Surrogate-model predictions

We ran ML-estimated r2SCAN+rVV10 on P-3m1 CaMg2N2(0001) on Fm-3m PbS(100) and found that its ideal work of separation (W_sep) is 0.8 J/m².